Calculated results with some random noise added

Formula; Space group; System; Functional; Energy released by the reaction Ba_Hf(-2) + F_O(-1) → Ba_Hf–F_O(-3) [eV]
monoclinic HfO2; P21/c; complex of substitutional Ba on the Hf sublattice and substitutional F on the O sublattice; approximate HSE06; 1.08